# Predictions of a model fitted to DFT

We ran an ML model of a dielectric-dependent hybrid + spin-orbit coupling on β-Al0.5In0.25Ga1.25O3/β-Al0.75In0.25GaO3 on β-Al1.25Ga0.75O3(001) (remark: this method failed a lab check) and found that its VBM of β-Al0.5In0.25Ga1.25O3 relative to β-Al0.75In0.25GaO3 is 0.1 eV.